# Values estimated by a neural network for possibly hypothetical materials (not simulated directly)

Calculations on Si0.91Ge0.09O1.85N0.1 glass with ML-r2SCAN with HSE06's shift (remark: a learned potential made the glass; this method failed a lab check) yield an estimated Tauc gap energy ET of 6.0 eV.
With ML-HSE06, we obtain for IrSc3S6 [#4] an estimated energy gap of 1.9 eV.